Properties predicted by machine learning for real and hypothetical materials (not simulated directly).

ML-r2SCAN run on Mn2P (space group I4/mmm) finished: unscreened Drude plasma energy = 2.60 eV
ML-r2SCAN+rVV10 run on YTeS (space group Immm) finished: unscreened Drude plasma energy = 4.49 eV
ML-r2SCAN run on FePt8Zn2 (space group C2/m) finished: unscreened Drude plasma energy = 3.30 eV
ML-r2SCAN run on PLa14Mg (space group P4/mmm) finished: unscreened Drude plasma energy = 2.39 eV
ML-r2SCAN run on CoTi2O (space group P4/mmm) finished: unscreened Drude plasma energy = 3.47 eV
ML-r2SCAN run on Sr2Y7PdAu8 (space group Pmmm) finished: unscreened Drude plasma energy = 4.23 eV
ML-r2SCAN run on Mn4Nb3Ir4Rh4N (space group P4/mmm) finished: unscreened Drude plasma energy = 3.37 eV
ML-r2SCAN run on Nb3Ti2Pd (space group F-43m) finished: unscreened Drude plasma energy = 3.00 eV
ML-r2SCAN run on MoLu3Si4 (space group P2/c) finished: unscreened Drude plasma energy = 2.09 eV
ML-r2SCAN run on Ca2CuGa7 (space group P-4m2) finished: unscreened Drude plasma energy = 4.92 eV
ML-r2SCAN run on TaFe4Pd4Rh6 (space group Cmmm) finished: unscreened Drude plasma energy = 4.09 eV
ML-r2SCAN run on Ba2Cu4Zn5 (space group C2/m) finished: unscreened Drude plasma energy = 3.74 eV
ML-r2SCAN run on YNi3C (space group P-3m1) finished: unscreened Drude plasma energy = 3.16 eV
ML-r2SCAN run on Pt5CaPd (space group P4/m) finished: unscreened Drude plasma energy = 4.47 eV
ML-r2SCAN run on ZrCoPdZn (space group F-43m) finished: unscreened Drude plasma energy = 3.70 eV
ML-r2SCAN run on Ni2Au2In (space group P4/mbm) finished: unscreened Drude plasma energy = 4.60 eV